B2O6PbSn (#148) by ML-HSE06 hybrid DFT => predicted energy band gap 5.0 eV
C9Hf10 (#15) by ML-GGA-PBEsol => shear modulus G 179 GPa
Fe3Ni2Pt (0 0 1) (#65) by ML-r2SCAN meta-GGA => work function 4.7 eV
HfO2 (Pnma), Sn on Hf's site by ML-r²SCAN with HSE06 band edges (remark: further charges may be stable) => (-1/0) defect level above the top of the valence band 3.9 eV
Cs4CuGaPo4 (I222) by ML-r²SCAN+rVV10 => formation energy per atom -0.8 eV per atom
YLuO3/CaHfO3 on K0.5Ag0.5Ta0.5Nb0.5O3(001) by an ML model of a dielectric-dependent hybrid+SOC (remark: this method failed a lab check) => ΔE_c (second layer relative to the first layer) -0.6 eV
Bi3LaSe6 (11-20) (#160) by ML-r²SCAN+rVV10 => specific surface energy 0.7 J/m^2
Br2H13IN2O3Sn16 (#4) by ML-r²SCAN+rVV10 => conduction-band effective mass 0.9 m0
amorphous Si42Zr41Y17 oxide by ML-r2SCAN meta-GGA (remark: a learned potential made the glass) => dielectric constant κ (static) 13
Li2O10Te2W (#12) by ML-r2SCAN meta-GGA (remark: without LO-TO splitting) => highest-frequency Γ mode without LO–TO splitting 897 cm⁻¹
rhombohedral ZnPtF6(11-20) with a cubic CaS(100) overlayer by ML-r²SCAN+rVV10 with HSE06 band edges => ΔE_v (film relative to the substrate) 3.0 eV
V3Zr on a-SiO2 by ML-r2SCAN meta-GGA (remark: a learned potential made the glass; this method failed a lab check) => gate electrode EWF 3.7 eV
W2SiN (Pmmn), (001) surface by ML-r2SCAN meta-GGA => work function 4.6 eV
Bi2Sc9Ta3Te16 (#200) by ML-r²SCAN+rVV10 => predicted energy band gap 0.0 eV
N2Na2Ti (#72), N-on-Ti antisite (N_Ti), in the growth environment that most promotes this defect by ML-r²SCAN with HSE06 band edges (remark: further charges may be stable) => formation energy with the Fermi level at midgap 5.2 eV
CoN2Se2 (#12) by ML-r²SCAN+rVV10, quasi-harmonic to first order => mean linear thermal expansion coefficient at 300 K from r2SCAN 19 ×10⁻⁶ K⁻¹
Al2Ca4O11Si2 (#5), Co-on-Ca substitution (Co_Ca), in the growth environment that most promotes this defect by ML-r²SCAN with HSE06 band edges (remark: further charges may be stable) => formation energy with the Fermi level at midgap 1.3 eV
SbSe3Te (#2), neutral missing Sb atom (v_Sb), Sb-rich chemical potentials by ML-r2SCAN meta-GGA => ΔE_f 1.1 eV
AlF7La2Te (#166) by ML-HSE06 hybrid DFT => ε_inf 3.4
BaPt2Sn5 (#71) by ML-r2SCAN meta-GGA => plasma frequency ω_p 4.0 eV
C5TiW4 (0001) (#187) by ML-r2SCAN meta-GGA => work function 3.3 eV
Li15Hf6Sb2RuAu (P-62m) by ML-r2SCAN meta-GGA => plasma frequency ω_p 2.2 eV
a-Dy0.8Mn0.2O1.4/GaN heterojunction by ML-r²SCAN with hybrid band edges (remark: a learned potential made the glass; this method failed a lab check; 4f levels left out) => ΔE_c (insulator relative to the semiconductor) 1.1 eV
Ni15Pt5Sc16Y4 (#123) by ML-r2SCAN meta-GGA => formation energy per atom -0.7 eV per atom
RbLiSO3·2H2O (#8) by ML-r2SCAN meta-GGA => static dielectric constant κ 5.9
amorphous La37Ta31Al26Si6 oxide by ML-HSE06 hybrid DFT (remark: a learned potential made the glass) => predicted energy gap including band tails 5.2 eV
cubic TaC(100) on a hexagonal BN(0001) substrate, lattice match 2 by ML-r²SCAN+rVV10 (remark: this method failed a lab check) => work of separation (WoS) 0.5 J/m^2
ZrAgB (I4/m) by ML-r2SCAN meta-GGA => plasma frequency ω_p 2.9 eV
Cu3FeSe4 (1 1 2) (#121) by ML-r2SCAN meta-GGA => specific surface energy 0.5 J/m^2
amorphous Y50Si27Al17Ti6 oxynitride with 16% N by an ML model of a learned potential => density 4.2 g/cm^3
Ru6Sc5W (#190) by ML-r2SCAN meta-GGA => predicted energy band gap 0.0 eV
Zn2CoIn (Immm) by ML-GGA-PBEsol => electron-phonon resistivity at 300 K 31 micro-ohm cm